compound & symmetry & system & functional & result \\
\hline
Ta3Re4In & P4/mmm & - & ML-r2SCAN & estimated energy gap 0.00 eV \\
Ca4Al3Ga6Ag2Pd & Pmm2 & single Ga ↔ Al site swap, charge: 0 & ML-r2SCAN & ΔE for site exchange of a nearby atom pair -0.03 eV \\